Rough figures, taken from calculations and perturbed at random

With approximate DFT-HSE06, we obtain for the Al_Ga-Ti_Ga complex in beta-Ga2O3 an E_bind (Al_Ga^{0} + Ti_Ga^{+} -> (Al_Ga-Ti_Ga)^{+}, positive if bound) of -0.08 eV.
With approximate DFT-HSE06, we obtain for S on O's site next to Zr on Hf's site in monoclinic HfO2 (P21/c) an E_bind (S_O^{-} + Zr_Hf^{0} -> (S_O-Zr_Hf)^{-}, positive if bound) of 0.17 eV.
With approximate DFT-HSE06, we obtain for the Cl_O-Si_Zr complex in monoclinic ZrO2 (P21/c, No. 14) (remark: Cl_O–Si_Zr(+5) can rearrange into a lower defect; Cl_O–Si_Zr(+5) may not be converged; the host may rearrange around Cl_O–Si_Zr(+5); the host may rearrange around Cl_O(+3)) an E_bind (Fermi level at the host's own trapped hole's level, positive if bound) of 0.85 eV.
With approximate DFT-HSE06, we obtain for the C_O-V_O complex in alpha-Al2O3 (R-3c, No. 167) (remark: the host may rearrange around C_O–v_O(-2)) an E_bind (C_O^{2-} + V_O^{0} -> (C_O-V_O)^{2-}, positive if bound) of 0.72 eV.
With approximate DFT-HSE06, we obtain for K migration by the interstitial mechanism in YF3 (Pnma) (orthorhombic, charge +1) a migration energy along [0 1 0] of 0.45 eV.
Calculations on the S_Ge-Sn_Ge complex in Ge with approximate DFT-HSE06 yield an E_bind (S_Ge^{0} + Sn_Ge^{0} -> (S_Ge-Sn_Ge)^{0}, positive if bound) of 0 eV.
Calculations on Ni migration by the interstitial mechanism in WS2 (P63/mmc) (bulk 2H, charge 0) with approximate DFT-HSE06 yield a migration energy barrier Em parallel to the (0 0 1) plane of 1.15 eV.
Calculations on the Sc_Ga-Ga_i complex in GaN (gallium nitride) with approximate DFT-HSE06 (remark: Sc_Ga–Ga_i(+3) has rearranged away from the named sites) yield an E_bind (Fermi energy at the valence band edge, positive if bound) of 1.16 eV.